Approximate values from a learned model for materials that may not exist (not first-principles results)

ML-r2SCAN+rVV10 gives HgPtSc6(110) (Pm-3, No. 200) an E_surf of 1.59 J/m².